Machine-learning estimates for materials that may not exist (not calculations):

Compound  Functional  Remark  Formation energy relative to the pure elements [eV/atom]
Ge–Te–S glass (38 at.% Ge, 40 at.% Te and 22 at.% S)  ML-r2SCAN+rVV10  a learned potential made the glass  -0.05
Ge–As–Te glass (61 at.% Ge, 10 at.% As and 29 at.% Te)  ML-r2SCAN+rVV10  a learned potential made the glass  0.12
phosphorus silicon aluminum oxide glass (Si/(P+Si+Al) = 0.14, Al/(P+Si+Al) = 0.03)  ML-r2SCAN+rVV10  a learned potential made the glass  -2.34
TiSrOx glass (Ti:Sr = 61:39)  ML-r2SCAN+rVV10  a learned potential made the glass  -3.38
Pb–As–P glass (39 at.% Pb, 28 at.% As and 33 at.% P)  ML-r2SCAN+rVV10  a learned potential made the glass  -0.04
Ge–Te–Se glass (31 at.% Ge, 38 at.% Te and 31 at.% Se)  ML-r2SCAN+rVV10  a learned potential made the glass  -0.05
amorphous Co76Ta10P9Si5  ML-DFT-r2SCAN  a learned potential made the glass  -0.07
TaAlLaOx glass (Ta:Al:La = 71:21:8)  ML-r2SCAN+rVV10  a learned potential made the glass  -3.13
glassy Co–Nb–Si (78 at.% Co, 6 at.% Nb and 16 at.% Si)  ML-DFT-r2SCAN  a learned potential made the glass  -0.05
amorphous Zr83H17 at 2.321 g/cm³  ML-r2SCAN+rVV10  a learned potential made the glass  -0.03
In–Sb–Te glass (5 at.% In, 20 at.% Sb and 75 at.% Te)  ML-r2SCAN+rVV10  a learned potential made the glass  0.01
sodium silicon oxide glass (Si/(Na+Si) = 0.09)  ML-r2SCAN+rVV10  a learned potential made the glass  -1.91